Estimates for ideal, clean interfaces

- Rh2P (111)/KZnF3 (100) interface: ML-estimated r2SCAN+rVV10 (remark: this method failed a lab check: work of separation) work of interfacial separation 0.79 J m⁻²
- TbMg (100)/Mo3Ga (100) interface: ML-estimated r2SCAN+rVV10 work of interfacial separation 3.23 J m⁻²